compound; space group; method; interband ε2 at 5 eV
Ac3CO2; Immm, orthorhombic; ML-r2SCAN; 3.68
Y3Ni4Ge2Si2; P-31m, trigonal; ML-r2SCAN; 8.6
Ga4PtAuSe2; P2/m; ML-r²SCAN+rVV10; 7.83
Zr7Ni8Rh8; C2/c, monoclinic; ML-r2SCAN; 10.8